Surrogate-model predictions

ML-BEEF-vdW, on RPBE's structures run on Cu3PtCa2(10-11) in R-3m, #166 finished: CO adsorption energy (BEEF-vdW) = -1.49 eV